Estimated by a model fitted to DFT

surrogate r2SCAN+rVV10 gives the fcc Co(100)/Li2ZrF6(10-11) interface (remark: this method failed a lab check: work of separation) a work of separation of 0.23 J/m².
surrogate r2SCAN+rVV10 predicts that the Nb6C5(021)/CrB(111) interface has a work of separation of 3.51 J/m².
surrogate r2SCAN+rVV10 predicts that the NaYS2(0001)/CaMg2Sb2(0001) interface has a work of separation of 0.52 J/m².
surrogate r2SCAN+rVV10 gives Im-3m Ta(111) on Pnma Sr2Ge(010) (remark: this method failed a lab check: work of separation) a work of separation of 2.41 J/m².
surrogate r2SCAN+rVV10 predicts that Pm-3m TbHg(111) on P63/mmc K3As(0001) (remark: this method failed a lab check: work of separation) has a work of separation of 1.02 J/m².
surrogate r2SCAN+rVV10 predicts that the Ra(110)/K3Sb(0001) interface (remark: this method failed a lab check: work of separation) has a work of separation of 0.28 J/m².
surrogate r2SCAN+rVV10 predicts that the Gd3NbO7(010)/Bi2GeO5(100) interface has a work of separation of 1.53 J/m².
surrogate r2SCAN+rVV10 gives Ima2 Sr2In2O5(100) on Cmcm Sr3Sn2O7(100) a work of separation of 1.24 J/m².
surrogate r2SCAN+rVV10 predicts that P21/m TiS3(10-1) on Fm-3m CeO2(111) has a work of separation of 0.62 J/m².
surrogate r2SCAN+rVV10 predicts that Al(001) on a ZrC(110) substrate (remark: this method has passed no lab check, and failed one on pairs that react) has a work of separation of 4.06 J/m².
surrogate r2SCAN+rVV10 predicts that TiAl(101) on YPO4(100) (zircon structure) (remark: this method failed a lab check: a work of adhesion's change between two substrates) has a work of separation of 0.98 J/m².
surrogate r2SCAN+rVV10 predicts that the NdCd(110)/Ag(111) interface has a work of separation of 2.01 J/m².
surrogate r2SCAN+rVV10 gives the WB(112)/W2B(101) interface a work of separation of 5.54 J/m².
surrogate r2SCAN+rVV10 predicts that the rhombohedral CuAlO2(01-12)/LiH(100) interface has a work of separation of 0.94 J/m².
surrogate r2SCAN+rVV10 predicts that Fm-3m Pd(100) on Im-3m Nb(110) has a work of separation of 5.32 J/m².
surrogate r2SCAN+rVV10 gives the Xe(111)/LaInO3(110) interface a work of separation of 0.23 J/m².
surrogate r2SCAN+rVV10 predicts that the Au(100)/Ta2B(211) interface has a work of separation of 3.61 J/m².
surrogate r2SCAN+rVV10 predicts that the YNi2(110)/YGe(001) interface has a work of separation of 2.77 J/m².
surrogate r2SCAN+rVV10 predicts that the Pd3S(001)/Ta2N(10-10) interface has a work of separation of 3.55 J/m².
surrogate r2SCAN+rVV10 gives the Mo2B(001)/LaRh(010) interface a work of separation of 3.08 J/m².
surrogate r2SCAN+rVV10 predicts that Pm-3m VRh3(110) on Im-3m Mo(110) has a work of separation of 4.99 J/m².
surrogate r2SCAN+rVV10 predicts that R-3m Y2C(0001) on Pm-3n Mo3Ga(111) has a work of separation of 2.95 J/m².
surrogate r2SCAN+rVV10 predicts that the YSe(100)/NiS(02-21) interface has a work of separation of 2.12 J/m².
surrogate r2SCAN+rVV10 gives P6222 NbGe2(10-10) on Immm Ti3B4(001) a work of separation of 3.18 J/m².
surrogate r2SCAN+rVV10 predicts that Fm-3m Co2FeAl(110) on Pm-3m CoGa(110) has a work of separation of 4.69 J/m².
surrogate r2SCAN+rVV10 gives the Cu2CdSiTe4(001)/cubic CuI(100) interface a work of separation of 0.78 J/m².
surrogate r2SCAN+rVV10 predicts that Fm-3m MgS(100) on R-3m BaGeF6(01-12) has a work of separation of 0.48 J/m².
surrogate r2SCAN+rVV10 predicts that the BaNiO3(10-10)/Mg2PN3(100) interface has a work of separation of 1.15 J/m².
surrogate r2SCAN+rVV10 predicts that the BaMoO3(100)/NaBr(110) interface (remark: this method failed a lab check: work of separation) has a work of separation of 0.86 J/m².
surrogate r2SCAN+rVV10 predicts that the Ta2N(0001)/Tc(10-10) interface has a work of separation of 6.28 J/m².
surrogate r2SCAN+rVV10 predicts that Pm-3m SrTiO3(110) on Cmcm DyCl3(010) has a work of separation of 0.4 J/m².
surrogate r2SCAN+rVV10 predicts that the HfH2(101)/Ni2Si(100) interface has a work of separation of 3.16 J/m².